Machine-learning estimates (not first-principles results).

## Al₃Co₂Ti₃ (P-62m)
ML-DFT (r2SCAN) results
log moment slope with log volume: 3.8

## AgMnGaTe3 (Cm)
ML-r2SCAN+rVV10 results
log moment slope with log volume: 0.1

## Cu₂O₅Se (C2/m)
ML-DFT (r2SCAN) results
log moment slope with log volume: 0.0

## MoV₂Ti₂ (I4/mmm)
ML-DFT (r2SCAN) results
log moment slope with log volume: 4.0

## Ru₆NbHf₅ (Immm)
ML-DFT (r2SCAN) results
log moment slope with log volume: 5.1

## V₂TiSiGe₆ (C222)
ML-DFT (r2SCAN) results
log moment slope with log volume: 7.5

## MoV₂TiS₆ (R3)
ML-r2SCAN+U results
log moment slope with log volume: 1.0

## YHfSiIrO₇ (Fd-3m)
ML-DFT (r2SCAN) results
log moment slope with log volume: 0.5

## CrMgBO₄ (Pnma)
ML-r2SCAN+U results
log moment slope with log volume: 0.1

## CuAl₂Sb₄O₁₄ (P2₁/c)
ML-DFT (r2SCAN) results
log moment slope with log volume: 0.0

## Ru₃NiCuTh₉ (P-42m)
ML-DFT (r2SCAN) results
log moment slope with log volume: 5.5